Estimates from a network trained on simulations for possibly hypothetical materials:

When Li4TeO5 (P-1) is calculated with ML-HSE06, the high-frequency dielectric constant ε∞ is 3.12. We ran ML-HSE06 on monoclinic HfLaO₅Sb (P2) and found that its high-frequency dielectric constant ε∞ is 4.31. When monoclinic Br₂Si (Cm) is calculated with ML-r2SCAN, the electronic part of the relative permittivity at the r²SCAN level is 3.54. When monoclinic GeNa₃S₃ (C2/c) is calculated with ML-r2SCAN, the electronic part of the relative permittivity at the r²SCAN level is 3.98. When rhombohedral B₈Ca₄Hf₃O₂₄Si (R3̄) is calculated with ML-r2SCAN, the high-frequency dielectric constant ε∞ is 3.17. We ran ML-HSE06 on Sc2CuO4 (I4/mmm) and found that its high-frequency dielectric constant ε∞ is 4.77. When Si3SeS5 (C2/m) is calculated with ML-HSE06, the high-frequency dielectric constant ε∞ is 4.23. We ran ML-HSE06 on monoclinic O₄TaV (P2/c) and found that its high-frequency dielectric constant ε∞ is 4.98. We ran ML-r2SCAN on tetragonal LaOPZn (P4/nmm) and found that its electronic part of the relative permittivity at the r²SCAN level is 8.3. We ran ML-r2SCAN on monoclinic Ba₂Bi₂O₅ (P2₁/c) and found that its high-frequency dielectric constant ε∞ is 4.88. When orthorhombic Ba₂InLaS₅ (Cmc2₁) is calculated with ML-r2SCAN and r2SCAN+rVV10, the high-frequency dielectric constant ε∞ is 5.35. When MgCd3S4 (P-43m) is calculated with ML-r2SCAN, the electronic part of the relative permittivity at the r²SCAN level is 4.95. When orthorhombic Mg₂S₂SeZn (Cmc2₁) is calculated with ML-r2SCAN and r2SCAN+rVV10, the high-frequency dielectric constant ε∞ is 4.39. When YCr7Sn8TaAs7O48 (Cmm2) is calculated with ML-r2SCAN+U+rVV10 and HSE06, the high-frequency dielectric constant ε∞ is 4.36. We ran ML-HSE06, on the structure from r2SCANh on tetragonal ordered Cd₀.₂₅Zn₀.₇₅SiAs₂ (P4̄) and found that its HSE06 electronic dielectric constant is 10.4. When Ti2Ga6HgO14 (Cc) is calculated with ML-HSE06, the high-frequency dielectric constant ε∞ is 4.19. When triclinic Cu₂HfI₆ (P1) is calculated with ML-r2SCAN, the high-frequency dielectric constant ε∞ is 5.07. When monoclinic FLuO₃Zr (P2₁) is calculated with ML-PBEsol+U, the high-frequency dielectric constant ε∞ is 4.29. We ran ML-r2SCAN on triclinic AsF₂₈HgMg₄Sn₆ (P1̄) and found that its high-frequency dielectric constant ε∞ is 2.66. We ran ML-r2SCAN on monoclinic Cl₃FLu₁₂O₁₆ (C2/m) and found that its high-frequency dielectric constant ε∞ is 3.61. We ran ML-HSE06 on orthorhombic As₄Ca₂LaV (Pmn2₁) and found that its high-frequency dielectric constant ε∞ is 10.1. We ran ML-HSE06 on orthorhombic Ca₃Cl₂Co₂O₅ (Imm2) and found that its high-frequency dielectric constant ε∞ is 4.62. When Mg3Mn15TeO30 (Imm2) is calculated with ML-r2SCAN, the high-frequency dielectric constant ε∞ is 5.63. When hexagonal Br₉Rb₃V₂ (P6₃/mmc) is calculated with ML-r2SCAN+U+rVV10 and HSE06, the high-frequency dielectric constant ε∞ is 3.38. When GeSi7 (Pmma) is calculated with ML-r2SCANh, the high-frequency dielectric constant ε∞ is 11.3. We ran ML-r2SCAN and r2SCAN+rVV10 on trigonal Be₃Se₄Zn (P3m1) and found that its high-frequency dielectric constant ε∞ is 5.77. We ran ML-HSE06 on monoclinic La₂Lu₂Mo₃O₂₄Te₃ (Cm) and found that its high-frequency dielectric constant ε∞ is 3.52. When YTl2NO4 (P3121) is calculated with ML-HSE06, the high-frequency dielectric constant ε∞ is 4.47. When trigonal AlGeO₆Pa (P3̄1c) is calculated with ML-r2SCAN, the high-frequency dielectric constant ε∞ is 4.36. When KTaWSi4N8 (Pmc21) is calculated with ML-r2SCAN and HSE06, the high-frequency dielectric constant ε∞ is 5.58. We ran ML-r2SCAN+U on orthorhombic Fe₂O₆W (Pnnm) and found that its high-frequency dielectric constant ε∞ is 6.25. When triclinic Ge₇Mn₇O₄₆Te₇Ti₃ (P1̄) is calculated with ML-HSE06, the high-frequency dielectric constant ε∞ is 4.06.